{"formula": "TaV₂Pd", "sg": "Ama2, orthorhombic", "xc": "ML-DFT-r2SCAN", "largest on-site spin moment (sphere-integrated) [Bohr magnetons]": 1.23}
{"formula": "SiGe (Ge content 25%)/SiGe (Ge content 68.75%) interface, (001) orientation, at the in-plane lattice constant of Si₀.₂₅Ge₀.₇₅", "xc": "ML-HSE06 with spin–orbit coupling", "predicted Eg(Si₀.₇₅Ge₀.₂₅) [eV]": 0.70}
{"formula": "BaIr₂Pt₆", "sg": "P-31m, trigonal", "xc": "ML-DFT-r2SCAN", "elastic tensor component C33 [GPa]": 214}
{"formula": "Sr₉Si₁₀Pt₆Au₂O₃", "sg": "P-6m2, hexagonal", "xc": "ML-DFT-r2SCAN", "density of states at the Fermi level [per eV per atom]": 0.330}